compound, symmetry, system, theory, remark, result
"P63/mmc SrIn2P2(10-10) on F-43m GaAs(111)A, fit 3", -, -, ML-r2SCAN+rVV10 with HSE06 band edges, -, band offset VBM(SrIn2P2) − VBM(GaAs) 0.91 eV
ordered Rb0.25K0.75Br, Cmmm, -, ML-r2SCAN and r2SCAN+rVV10, -, high-frequency dielectric constant 2.48
Sc6BiAs3P2, C2/m, (001) surface, an ML model of the study of adsorption in HSE06 (starting from r2SCAN+U's structures), -, HSE06 adsorption energy of NH3 -0.96 eV
Ba2TaN3, Cmce, (111) surface, ML-DFT (r2SCAN), -, surface energy γ 0.82 J/m^2
LuSbO4, I41/amd, -, ML-r2SCAN+rVV10, -, shear modulus of elasticity 56 GPa
NaSCN·2H2O, P-1, -, ML-r2SCAN+rVV10, -, conduction-band effective mass 1.20 m_0
In3LuO6, R-3, -, ML-DFT (r2SCAN), -, static dielectric constant ε0 11.6
"a-SiO2/(Eu,Mg)Ox/a-HfO2 (Eu:Mg = 75:25 in the interlayer)", -, -, ML-DFT (r2SCAN), a learned potential made the glass; this method failed a lab check; the HfO2 is largely crystalline, ΔVt -0.402 V
C2/m Ga2O3(100) on P63mc GaN(10-10), -, -, ML-r2SCAN+rVV10 with HSE06 band edges, -, band offset VBM(Ga2O3) − VBM(GaN) -1.74 eV
ordered PbHf0.5Ti0.5O3, I4mm, N-on-O substitution (N_O), "an ML model of the study of a defect (r2SCAN, against HSE06's band edges)", further charges may be stable, defect formation energy at mid-gap under the most favorable growth conditions 2.61 eV
crystalline Ag3Nb gate on a-Al2O3, -, -, ML-DFT (r2SCAN), a learned potential made the glass; this method failed a lab check, "effective gate work function φm,eff 4.18 eV"
Co3Zn5Cr, Cmce, -, ML-DFT (r2SCAN), -, E_form 0.03 eV/atom
Ge/In0.125Al0.3125Ga0.5625As heterojunction on GaAs(001), -, -, ML-HSE06 + SOC, this method failed a lab check, band offset CBM(In0.125Al0.3125Ga0.5625As) − CBM(Ge) 0.14 eV
LiLuZn2Te4, R3m, -, ML-r2SCAN+rVV10, -, effective mass (holes) 0.52 m_0
Zr3S2, P6_3/mmc, -, ML-DFT (r2SCAN), -, mean linear CTE at 300 K 7.5 ppm/°C
K on 3C-SiC(001), -, -, ML-DFT (r2SCAN), -, interfacial energy σ 1.87 J/m^2
Ge0.03125Si0.96875/Ge0.25Si0.75 heterojunction on Si(001), -, -, ML-HSE06 + SOC, this method failed a lab check, band offset VBM(Si0.96875Ge0.03125) − VBM(Si0.75Ge0.25) -0.23 eV
KTaO3/LaScO3 heterojunction on K0.5Ag0.5Ta0.25Sb0.75O3(001), -, -, an ML model of a dielectric-dependent hybrid + SOC, this method failed a lab check, band offset CBM(LaScO3) − CBM(KTaO3) 2.63 eV
Rb2Hf10PtC3N9, P3m1, (0001) surface, ML-DFT (r2SCAN), -, surface energy γ 0.24 J/m^2
R-3m RbYS2(10-14) on C2/c NdNbO4(010), -, -, ML-r2SCAN+rVV10, this method failed a lab check, ideal work of separation 0.73 J/m^2
Nb2BC, Cmcm, -, "ML-r2SCAN, quasi-harmonic to first order", -, αV/3 at 300 K (r2SCAN) 5.4 ppm/°C
Si, I41/amd, dilute Ti solute, ML-DFT (r2SCAN), -, heat of solution ΔH_sol from the pure element 0.03 eV
La6Y9B5O30, P-6m2, "O vacancy diffusion, ion charge: -2, path: the easiest", ML-r2SCAN on a learned potential's paths, -, migration energy 0.77 eV
ThO2(110) (fluorite structure) covered by Pd(001), -, -, ML-r2SCAN+rVV10 with HSE06 band edges, -, electron barrier height 3.66 eV